At the ML-HSE06 hybrid DFT level, Ba<sub>2</sub>HfTa<sub>2</sub>N<sub>6</sub> (P1, triclinic) shows an estimated E<sub>gap</sub> of 2.16 eV.

At the ML-HSE06 hybrid DFT level, RbTeOF<sub>5</sub> (P4/nmm, tetragonal) shows an estimated E<sub>gap</sub> of 5.09 eV.

At the ML-HSE06 hybrid DFT level, Ba<sub>2</sub>ScBTe<sub>5</sub> (Cmc2<sub>1</sub>, orthorhombic) shows an estimated E<sub>gap</sub> of 1.18 eV.

According to ML-HSE06 hybrid DFT, Fe<sub>2</sub>RhO<sub>4</sub> (Imma, orthorhombic) has an estimated E<sub>gap</sub> of 1.59 eV.

At the ML-HSE06 hybrid DFT level, Y3W5N12 (Ia-3d) shows an estimated E<sub>gap</sub> of 0.00 eV.

According to ML-HSE06 hybrid DFT, CoMnP<sub>2</sub>O<sub>7</sub> (P1, triclinic) has an estimated E<sub>gap</sub> of 4.60 eV.

According to ML-DD-RSH-CAM with spin-orbit coupling, W<sub>4</sub>S<sub>9</sub> (R-3m, rhombohedral) has an estimated E<sub>gap</sub> of 1.50 eV.

At the ML-HSE06 hybrid DFT level, Ba<sub>9</sub>Ca<sub>2</sub>Sc<sub>3</sub>CuN<sub>10</sub> (P4<sub>2</sub>/m, tetragonal) shows an estimated E<sub>gap</sub> of 0.88 eV.

At the ML-HSE06 hybrid DFT level, Bi4Ge3O12 (Cc) shows an estimated E<sub>gap</sub> of 4.74 eV.

At the ML-HSE06 hybrid DFT level, Ba3Ti2S5Br4 (P4212) shows an estimated E<sub>gap</sub> of 2.09 eV.

At the ML-HSE06 hybrid DFT level, Zn<sub>2</sub>MnO<sub>4</sub> (Imma, orthorhombic) shows an estimated E<sub>gap</sub> of 2.35 eV.

According to ML-HSE06 hybrid DFT, GdCu3Ru3O9 (Pn-3m) has an estimated E<sub>gap</sub> of 0.26 eV.